Estimates for ideal, clean interfaces

crystal & method & remark & work of separation [J/m²] \\
\hline
TiIr$_3$(100) (Pm$\bar{3}$m) deposited on CaGeN$_2$(110) (I$\bar{4}$2d) & ML-r²SCAN+rVV10 & this method failed a lab check: work of separation & 2.57 \\
P6/mmm MgB2(10-10) on P63/mmc Nb2AlC(10-10) & ML-r²SCAN+rVV10 & - & 3.74 \\
Y$_5$Ge$_3$(10$\bar{1}$0) (P6$_3$/mcm) deposited on HoRh(111) (Pm$\bar{3}$m) & ML-r²SCAN+rVV10 & - & 3.05 \\
Fm-3m Pt(110) on Fd-3m Bi2Sn2O7(110) & ML-r²SCAN+rVV10 & this method failed a lab check: work of separation & 1 \\
Li$_2$Te(110) (Fm$\bar{3}$m) deposited on ZrMo$_2$O$_8$(001) (C2/c) & ML-r²SCAN+rVV10 & - & 0.66 \\
ZnS(100) (F$\bar{4}$3m) deposited on TlAgTe(100) (Pnma) & ML-r²SCAN+rVV10 & - & 0.69 \\
P63/mmc Mg(10-10) on F-43m ZnS(100) & ML-r²SCAN+rVV10 & this method failed a lab check: work of separation & 1.14 \\
TaN(100) (Fm$\bar{3}$m) deposited on SrTiN$_2$(001) (P4/nmm) & ML-r²SCAN+rVV10 & this method failed a lab check: work of separation & 0.89 \\
TiC(100) (Fm$\bar{3}$m) deposited on Y$_2$C$_3$(100) (I$\bar{4}$3d) & ML-r²SCAN+rVV10 & - & 1.8 \\
Ti$_2$GaN(0001) (P6$_3$/mmc) deposited on Rb$_2$Se(110) (Fm$\bar{3}$m) & ML-r²SCAN+rVV10 & this method failed a lab check: work of separation & 1.05 \\
Al(100) (Fm$\bar{3}$m) deposited on RbErS$_2$(0001) (R$\bar{3}$m) & ML-r²SCAN+rVV10 & this method failed a lab check: work of separation & 0.23 \\
Fd-3m HfMo2(111) on I-4 BAsO4(100) & ML-r²SCAN+rVV10 & this method failed a lab check: work of separation & 3.68 \\
YGe$_3$(010) (Cmcm) deposited on CoSi(100) (P2$_1$3) & ML-r²SCAN+rVV10 & - & 2.77 \\
V(100) (Im$\bar{3}$m) deposited on CuInO$_2$(01$\bar{1}$2) (R$\bar{3}$m) & ML-r²SCAN+rVV10 & this method failed a lab check: work of separation & 3.12 \\
MgAl$_2$O$_4$(110) (Fd$\bar{3}$m) deposited on TiCoSb(110) (F$\bar{4}$3m) & ML-r²SCAN+rVV10 & - & 2.03 \\
TaAs(103) (I4$_1$md) deposited on Nb(100) (Im$\bar{3}$m) & ML-r²SCAN+rVV10 & - & 3.52 \\